Machine-learning estimates, not calculations

compound & case & functional & remark & result \\
\hline
sapphire (Al2O3) & complex of substitutional beryllium on the aluminum sublattice and phosphorus on the aluminum site & estimated HSE06 & shallow levels aren't counted & +1/-1 ionization level above the VBM 5.31 eV \\
β-Si3N4 & first-neighbour pair formed by B at a site normally held by Si and S on the N sublattice & ML-predicted HSE06 & shallow levels aren't counted & depth of the 0/-2 level below the CBM 0.47 eV \\
baddeleyite-type HfO2 & complex of a vacancy left by a missing Hf atom and interstitial N at nearest-neighbour separation & ML-HSE06 & - & energy gain upon v_Hf(-1) + N_i(+2) → v_Hf–N_i(+1) 4.51 eV \\
zincite (ZnO) & Ga on Zn's site next to interstitial O & ML-predicted HSE06 & - & binding energy (positive if they attract) (Fermi level at mid-gap) -0.05 eV \\